Within ML-DFT-r2SCAN, Hf$_3$Pd$_2$In$_3$ [P-62m] is found to have a Fermi-level density of states of 0.556 per eV per atom.

Within ML-DFT-r2SCAN, Mg$_3$Pt$_2$ [P4/mmm] is found to have a total magnetic moment per atom of 0.000 μ_B/atom.